crystal & functional & remark & predicted Tauc gap [eV] \\
\hline
amorphous Ti65Bi24N11 oxide & ML-r²SCAN with HSE06's shift & a learned potential made the glass; this method failed a lab check & 3.69 \\
amorphous (HfO2)0.914(TiO2)0.071(Al2O3)0.015 & ML-r²SCAN with HSE06's shift & a learned potential made the glass; this method failed a lab check & 4.51 \\
amorphous As38Nb62 & ML-r²SCAN with HSE06's shift & a learned potential made the glass; this method failed a lab check & 2.70 \\
glassy HfInNaOx (Hf:In:Na = 61:34:5) & ML-r²SCAN with HSE06's shift & a learned potential made the glass; this method failed a lab check & 4.12 \\
amorphous Ge14P27Te59 & ML-r²SCAN with HSE06's shift & a learned potential made the glass; this method failed a lab check & 0.55 \\
amorphous (SiO2)0.63(K2O)0.247(P2O5)0.123 & ML-r²SCAN with HSE06's shift & a learned potential made the glass; this method failed a lab check & 6.45 \\
amorphous (Al2O3)0.68(Ta2O5)0.32 & ML-r²SCAN with HSE06's shift & a learned potential made the glass; this method failed a lab check & 4.98 \\
amorphous Tl46Sn30Se24 & ML-r²SCAN with HSE06's shift & a learned potential made the glass; this method failed a lab check & 0.78 \\